Surrogate-model predictions for materials that may not exist (not calculations)

CaLa2Ga3Rh3 [Pnma] by ML-DFT-r2SCAN => plasma energy in r2SCAN 2.89 eV
CuSiSb4 [C2/m] by ML-r2SCAN+rVV10 => plasma frequency 5.93 eV
Ti3NbNi2 [P4/mmm] by ML-DFT-r2SCAN => plasma frequency 4.01 eV
TaSn9Si2 [I41/amd] by ML-DFT-r2SCAN => plasma frequency 3.01 eV
PdSn4W3 [Pm] by ML-r2SCAN+rVV10 => plasma frequency 3.27 eV
LaCu3P2 [C2/m] by ML-DFT-r2SCAN => plasma frequency 1.58 eV
RhAgSn4 [C2/m] by ML-DFT-r2SCAN => plasma frequency 4.61 eV
FSrCa14 [P-6] by ML-DFT-r2SCAN => plasma frequency 2.47 eV
La3Pt2Zn4 [C2/m] by ML-DFT-r2SCAN => plasma frequency 3.69 eV
LaPd4In6 [P-6m2] by ML-DFT-r2SCAN => plasma frequency 4.70 eV
La10Mn3FeIr4Au2 [P21/m] by ML-DFT-r2SCAN => plasma frequency 1.62 eV
LaGeSc [P4/nmm] by ML-DFT-r2SCAN => plasma frequency 2.22 eV
Li2Sc4VSb4 [Amm2] by ML-DFT-r2SCAN => plasma frequency 1.27 eV
Zn3CuSn3Ir3Pd3 [Pmmm] by ML-DFT-r2SCAN => plasma frequency 5.06 eV
Pt3CuAg5 [Cmcm] by ML-DFT-r2SCAN => plasma frequency 5.45 eV
SnBiSb2 [R3m] by ML-r2SCAN+rVV10 => plasma frequency 5.82 eV
Zr4Rh3Ge [Pm] by ML-DFT-r2SCAN => plasma frequency 2.63 eV
Sc6Pd10Pt3Rh5 [Fm-3m] by ML-r2SCAN, from the Fermi surface => mean plasma frequency 3.47 eV
SnHg [Pm-3m] by ML-DFT-r2SCAN => plasma frequency 9.22 eV
La3Rh2Si7 [Cmmm] by ML-DFT-r2SCAN => plasma frequency 3.69 eV
CaAu2Al [Pnma] by ML-r2SCAN, from the Fermi surface => mean plasma frequency 3.66 eV
Nd3Pt4 [R-3] by ML-DFT-r2SCAN => plasma frequency 2.74 eV
LiAuAl [R-3m] by ML-DFT-r2SCAN => plasma frequency 6.55 eV
Mg3Mn2AlPd18 [Pc] by ML-DFT-r2SCAN => plasma frequency 3.54 eV